Surrogate-model predictions

* WS2, Br in interstitial configuration, q = -1, bulk 2H: surrogate r2SCAN migration barrier 1.03 eV
* ZnO (space group P63mc), interstitial S diffusion, wurtzite, charge -2: ML-estimated r2SCAN hopping barrier for long-range diffusion 1.07 eV
* ZrO2 (space group P42/nmc), substitutional In on the Zr sublattice diffusing with a Zr vacancy with charge -5, tetragonal: ML-r2SCAN migration barrier 2.71 eV
* Al2O3, As interstitial in the +1 charge state, corundum: ML-r2SCAN migration energy 2.18 eV
* TiO2 (space group P42/mnm), interstitial nickel diffusion, rutile, charge 0: ML-estimated r2SCAN migration enthalpy 0.58 eV
* Sc2O3 (space group Ia-3), vacancy-mediated W diffusion, bixbyite, on Sc's site, paired with a vacancy of Sc, charge 0: ML-estimated r2SCAN migration barrier 3.35 eV
* TiC, La on the Ti site paired with a Ti vacancy, rock-salt: estimated r2SCAN migration enthalpy 4.4 eV
* Ga2O3, diffusing H interstitials, q = -1, β-phase: ML-estimated r2SCAN kinetic barrier to long-range diffusion 0.95 eV
* Nb (space group Im-3m), substitutional S on the Nb sublattice diffusing with a Nb vacancy, bcc: ML-estimated r2SCAN migration barrier 1.14 eV
* HfZrO4 (space group Pc), migration of interstitial chromium, ordered ferroelectric, charge +2: surrogate r2SCAN migration energy 2.38 eV
* SiC (space group P63mc), Mg migration by the vacancy mechanism, 4H, on Si's site, paired with a vacancy of Si, charge -3: ML-predicted r2SCAN kinetic barrier to long-range diffusion 3.49 eV
* Si2N2O (space group Cmc21), Mn_i carrying total charge +1, orthorhombic: estimated HSE06 rate-limiting migration barrier 0.35 eV
* cuprite Cu2O, interstitial Co with charge +1: ML-HSE06 hopping barrier for long-range diffusion 0.61 eV
* C (space group Fd-3m), migration of interstitial Ag, diamond-cubic, charge 0: estimated r2SCAN hopping barrier for long-range diffusion 1.86 eV
* BN, Co on interstitial sites, q = +1, hexagonal: ML-predicted HSE06 migration enthalpy 0.21 eV
* SiGe, ordered as zinc blende (the real alloy is random), Ta in interstitial configuration, q = +2: estimated HSE06 long-range migration barrier 2.28 eV